Properties predicted by machine learning for possibly hypothetical materials.

Calculations on a neutral Y vacancy (V_{Y}) in intermetallic YGa2 (P6/mmm) (Y-rich limit) with ML-r2SCAN meta-GGA yield an E_f of 3.71 eV.
With ML-r2SCAN+rVV10, we obtain for ML WSe2 supported on RuO2(110) a rigid work of separation of 0.42 J/m².
Calculations on Ru2Si deposited on InAlP2(110) with ML-r2SCAN with HSE06 band edges (remark: this method failed a lab check) yield a Schottky barrier to the conduction band of 0.95 eV.
With ML-r2SCAN meta-GGA, we obtain for Cs4PrDy2BiS8 (C2/m) a hole eff. mass of 1.65 m_0.
With ML-r2SCAN meta-GGA, we obtain for the (221) surface of cobalt chromium silicide (Co2CrSi) (Fm-3m) a specific surface energy of 2.79 J/m².
With ML-r2SCAN meta-GGA, we obtain for europium platinum yttrium telluride (EuPtYTe5) (P2_1/m) an enthalpy of formation of -1.11 eV atom⁻¹.
With ML-r2SCAN, from the Fermi surface, we obtain for La4Ga8Co3AgRh4 (P-62m) an average plasma frequency ω_p of 2.35 eV.
With ML-r2SCAN+rVV10, we obtain for ML Bi2Se3 supported on Pd(110) a rigid work of separation of 2.29 J/m².
Calculations on crystalline WC/a-SiO2 with ML-r2SCAN meta-GGA (remark: a learned potential made the glass) yield an unrelaxed work of adhesion of 0.63 J/m².
With ML-r2SCAN+rVV10 with HSE06 band edges, we obtain for a Pd(001) coating on CaSnO3(001) a Schottky barrier to the conduction band of 1.25 eV.
Calculations on amorphous Ge28In26Se46 with ML-r2SCAN meta-GGA (remark: a learned potential made the glass) yield a static k value of 24.9.
Calculations on the AuSn4(001)/MnPS3(001) interface with ML-r2SCAN+rVV10 (remark: this method failed a lab check) yield a work of interfacial separation of 0.28 J/m².
Calculations on amorphous 57.6Ta2O5-30.5PbO-11.9Sc2O3 (mol%) with ML-r2SCAN with HSE06's shift (remark: a learned potential made the glass; this method failed a lab check) yield a predicted optical gap E_opt from Tauc extrapolation of 4.41 eV.
With ML-HSE06 hybrid DFT, we obtain for intermetallic K2Sn (P6_3/mmc) a predicted energy band gap of 0.03 eV.
Calculations on calcium zirconium tungsten oxide (CaZrWO6) (P-31c) with ML-r2SCAN meta-GGA yield a predicted energy band gap of 3.88 eV.
With ML-r2SCAN+rVV10, we obtain for double-layer CrAgP2Se6 (remark: this method failed a lab check) an interlayer separation energy of 0.262 J/m².
With ML-DD-RSH-CAM, we obtain for a H interstitial defect (H_{i}) in bismuth magnesium oxide (BiMgO3) (P2_1/c) (remark: further charges may be stable) a (1+/0) donor level above the valence band of 2.53 eV.
With ML-r2SCAN+rVV10, we obtain for amorphous 50.8Al2O3-18.6Nb2O5-30.5SiO2 (mol%) (remark: a learned potential made the glass) a density (d) of 3.43 g/cm³.
Calculations on ML GeSe supported on TiC(100) with ML-r2SCAN+rVV10 yield a rigid work of separation of 0.90 J/m².
Calculations on the Cu2WS4(001)/ZnSe(100) interface with ML-r2SCAN+rVV10 with HSE06 band edges yield a valence band offset of the film with respect to the substrate of -1.38 eV.
With ML-r2SCAN+rVV10 with HSE06 band edges, we obtain for a Ti2AlC(0001)/GeSb2Se4(0001) (R-3m) Schottky contact (remark: this method failed a lab check) a Schottky barrier to the conduction band of -0.06 eV.
With ML-r2SCAN meta-GGA, we obtain for the Zn–Ge antisite pair in calcium zinc germanide (CaZn2Ge2) (I4/mmm) (charge: 0) an E_f (close antisite pair) of 0.84 eV.
With ML-r2SCAN meta-GGA, we obtain for HfSi deposited on AlSb(001) an interfacial energy of 1.32 J/m².
Calculations on a Pt(001) coating on YAlO3(010) with ML-r2SCAN+rVV10 with HSE06 band edges yield a Schottky barrier to the conduction band of 4.59 eV.